{"formula": "Lu5As2O10Cl", "sg": "C2/m, #12", "xc": "ML-HSE06 hybrid DFT", "birefringence magnitude": 0.09}
{"formula": "Rb3In2Br9", "sg": "P6_3/mmc, #194", "xc": "ML-HSE06 hybrid DFT", "birefringence magnitude": 0.02}
{"formula": "Sr2LaSbO6", "sg": "I41md", "xc": "ML-HSE06 hybrid DFT", "birefringence magnitude": 0.02}
{"formula": "Cs3B6H12S4Br", "sg": "P6_3mc, #186", "xc": "ML-r2SCAN meta-GGA", "birefringence magnitude": 0.01}
{"formula": "VZrO(ClO4)2", "sg": "P4/ncc, #130", "xc": "ML-r²SCAN+U and HSE06", "birefringence magnitude": 0.08}
{"formula": "Li8Y3VIn3NiO16", "sg": "C2, #5", "xc": "ML-HSE06 hybrid DFT", "birefringence magnitude": 0.10}
{"formula": "MgCoF5", "sg": "C2/c, #15", "xc": "ML-HSE06 hybrid DFT", "birefringence magnitude": 0.08}
{"formula": "ZnCrTi(PO4)3", "sg": "P2_1/m, #11", "xc": "ML-r²SCAN+U and HSE06", "birefringence magnitude": 0.05}